Estimates for ideal, clean interfaces

Formula  Functional  Remark  Result
Fm-3m SrTe(100)/Fm-3m LaN(100) stack  surrogate r2SCAN+rVV10  -  ideal work of separation (W_sep) 0.47 J/m²
Fd-3m La2Sn2O7(100) on I-4 Cu2ZnSnS4(100)  surrogate r2SCAN+rVV10  -  ideal work of separation (W_sep) 1.12 J/m²
R-3m PtCoO2(0001) on Pnma LaBO3(100)  surrogate r2SCAN+rVV10  this method failed a lab check: work of separation  ideal work of separation (W_sep) 2.39 J/m²
P4/mmm CoPt(100)/P6_3/mmc Cd(10-11) stack  surrogate r2SCAN+rVV10  -  ideal work of separation (W_sep) 2.89 J/m²
Ta(110) on Ti-terminated orthorhombic perovskite-structured CaTiO3(010)  surrogate r2SCAN+rVV10  this method failed a lab check: a work of adhesion's change between two substrates  separation work 2.65 J/m²
Cd(0001) on SiO2(101) (α-cristobalite type)  surrogate r2SCAN+rVV10  this method failed a lab check: a work of adhesion's change between two substrates  separation work 0.27 J/m²
Fm-3m K2Te(110)/Fddd Ag2SeO4(011) stack  surrogate r2SCAN+rVV10  -  ideal work of separation (W_sep) 1.06 J/m²
P4/nmm LiOH(001) on I-42d MgGeP2(001)  surrogate r2SCAN+rVV10  -  ideal work of separation (W_sep) 0.19 J/m²
I4_1/amd Sn(101)/I4/mmm MoSi2(101) stack  surrogate r2SCAN+rVV10  -  ideal work of separation (W_sep) 1.83 J/m²
Pm-3m ZrRh3(100)/P-62m Pd2Ge(10-10) stack  surrogate r2SCAN+rVV10  -  ideal work of separation (W_sep) 3.82 J/m²
P4_12_12 SiO2(001)/R3m Sb2TeSe2(0001) stack  surrogate r2SCAN+rVV10  -  ideal work of separation (W_sep) 0.61 J/m²
F-43m CdTe(110) on R-3m RbLaS2(10-14)  surrogate r2SCAN+rVV10  -  ideal work of separation (W_sep) 0.43 J/m²